# A fitted model's guesses

hexagonal lithium silicide (LiSi) in #187; ML-r2SCAN (remark: probably metallic, and in good metals electrons carry most of the heat); minimum lattice thermal conductivity 1.46 W/(m K)
orthorhombic magnesium lead manganese oxide (Mg2PbMnO6) in #36, at 300 K; ML-r2SCAN+U; four phonon percent of heat carrying phonons scattering 9.5
orthorhombic PdScBi intermetallic in #63; ML-r2SCAN+rVV10; cohesive energy with spin-orbit coupling 4.28 eV/atom
cubic MnCoCuAl intermetallic in #216; ML-r2SCAN; interband ε2 (0.5 eV) 20.2